Q: What does ML-r²SCAN+U give for the zinc chromium fluoride ZnCrF5 (space group C2/c)?
A: The max. phononic bandgap width is 10 cm-1.

Q: What does ML-r2SCAN give for the manganese palladium phosphide Mn2PdP (space group Cmcm)?
A: The max. phononic bandgap width is 27 cm-1.

Q: What does ML-r²SCAN+U give for BiNiO3 (space group R3)?
A: The max. phononic bandgap width is 17 cm-1.

Task: estimate the ML-r²SCAN+U+rVV10 result for Be3In2F8 (space group C2/m).
Answer: max. phononic bandgap width 64 cm-1

Q: What does ML-r2SCAN give for the iron germanide FeGe2 (space group Fm-3m)?
A: The max. phononic bandgap width is 0 cm-1.

Q: What does ML-r2SCAN give for the gallium chromium sulfide GaCr3S6 (space group I41/amd)?
A: The max. phononic bandgap width is 3 cm-1.

Task: estimate the ML-r²SCAN+rVV10 result for HgZn2Se2S (space group Cmc21).
Answer: max. phononic bandgap width 30 cm-1

Q: What does ML-r2SCAN give for CdP2 (space group I4122)?
A: The max. phononic bandgap width is 69 cm-1.

Q: What does ML-r²SCAN+rVV10 give for Na5BrCl4 (space group Immm)?
A: The max. phononic bandgap width is 0 cm-1.

Task: estimate the ML-r2SCAN result for trigonal Cr2S3.
Answer: max. phononic bandgap width 9 cm-1

Q: What does ML-r2SCAN give for Bi2CdPtO6 (space group P21/c)?
A: The max. phononic bandgap width is 25 cm-1.

Task: estimate the ML-r2SCAN result for Ba2CaHo4MgCo2S12 (space group I4/mcm).
Answer: max. phononic bandgap width 28 cm-1

Task: estimate the ML-r²SCAN+rVV10 result for CaThTe2 (space group P4/mmm).
Answer: max. phononic bandgap width 10 cm-1

Q: What does ML-r²SCAN+U give for the strontium cobalt oxide Sr2CoO4 (space group P21/c)?
A: The max. phononic bandgap width is 190 cm-1.

Task: estimate the ML-r2SCAN result for Tm4Co7Ge6 (space group Im-3m).
Answer: max. phononic bandgap width 1 cm-1

Q: What does ML-r²SCAN+U give for Ce2SiS4Te (space group Pccm)?
A: The max. phononic bandgap width is 148 cm-1.

Task: estimate the ML-r²SCAN+rVV10 result for C3H6AgO7P (space group P-1).
Answer: max. phononic bandgap width 1281 cm-1

Q: What does ML-r2SCAN give for the strontium holmium zinc oxide Sr5Ho8Zn4O21 (space group I4/m)?
A: The max. phononic bandgap width is 9 cm-1.

Task: estimate the ML-r2SCAN result for the lead hafnium oxide PbHfO4 (space group I41md).
Answer: max. phononic bandgap width 30 cm-1

Q: What does ML-r²SCAN+rVV10 give for Cd2InSn2Pt2Br5 (space group P21/c)?
A: The max. phononic bandgap width is 9 cm-1.

Task: estimate the ML-r2SCAN result for Ba3Te14 (space group P21/c).
Answer: max. phononic bandgap width 12 cm-1

Task: estimate the ML-r2SCAN result for Ba2AcYO5 (space group P21).
Answer: max. phononic bandgap width 13 cm-1

Q: What does ML-r2SCAN give for intermetallic HgCu3In4 (space group I-42m)?
A: The max. phononic bandgap width is 8 cm-1.

Q: What does ML-r²SCAN+U give for Ra2CoGe2O7 (space group P-421m)?
A: The max. phononic bandgap width is 151 cm-1.

Task: estimate the ML-r²SCAN+rVV10 result for Ba3RaSc4Sb4SO3 (space group P-1).
Answer: max. phononic bandgap width 46 cm-1

Q: What does ML-r²SCAN+U give for the tin iron molybdenum oxide SnFeMoO6 (space group P42nm)?
A: The max. phononic bandgap width is 12 cm-1.

Task: estimate the ML-r2SCAN result for the potassium magnesium fluoride K2MgF4 (space group P4/mmm).
Answer: max. phononic bandgap width 17 cm-1

Q: What does ML-r²SCAN+rVV10 give for AgCd2GaSe2S2 (space group Cm)?
A: The max. phononic bandgap width is 30 cm-1.

Q: What does ML-r2SCAN give for the lutetium tin oxide Lu2Sn2O7 (space group Fd-3m)?
A: The max. phononic bandgap width is 34 cm-1.

Task: estimate the ML-r²SCAN+rVV10 result for the zirconium oxide ZrO3 (space group P21/m).
Answer: max. phononic bandgap width 439 cm-1

Task: estimate the ML-r²SCAN+U result for the manganese oxide MnO2 (space group P-1).
Answer: max. phononic bandgap width 13 cm-1

Q: What does ML-r²SCAN+rVV10 give for Ca8In2GeSe3S6 (space group Cmcm)?
A: The max. phononic bandgap width is 0 cm-1.